Estimated by a model fitted to DFT

According to estimated HSE06, the Hf_Zn-Se_O complex in wurtzite ZnO has a binding energy evaluated at mid-gap of -0.14 eV.
At the ML-HSE06 level, Sc substituting for Hf and an empty O lattice site side by side in HfSiO4 (I41/amd) shows a charge-neutral pair binding energy of 3.23 eV.
According to surrogate HSE06, Al on C's site next to interstitial Fe in 4H-SiC has a charge-neutral pair binding energy of 1.87 eV.
At the ML-HSE06 level, substitutional Mg on the In site paired with substitutional Ba on the In site at nearest-neighbour distance in zinc-blende InP shows a pair binding energy (Ba_In(0) + Mg_In(-1) → Ba_In–Mg_In(-1)) of 0.25 eV.
At the ML-HSE06 level, the Li_i-N_i pair in theta-Al2O3 shows an equilibrium binding energy at mid-gap of 1.12 eV.
At the ML-HSE06 level, the In-on-Sr substitution next to substitutional S on the O site in antiferrodistortive SrTiO3 shows an energy gain upon In_Sr(+1) + S_O(+6) + h⁺ → In_Sr–S_O(+8) of 0.28 eV.
According to surrogate HSE06, Sn occupying one Zr site directly beside substitutional Cl on the O site in monoclinic ZrO2 (P21/c) has a binding energy, neutral complex from neutral partners of 1.14 eV.
At the ML-predicted HSE06 level, a nearest-neighbor pair of Sn substituting for Ge and a Mg_Si substitution in SiGe, ordered as zinc blende (the real alloy is random) shows a fixed-charge binding energy for Mg_Si(0) + Sn_Ge(0) → Mg_Si–Sn_Ge(0) of 0.32 eV.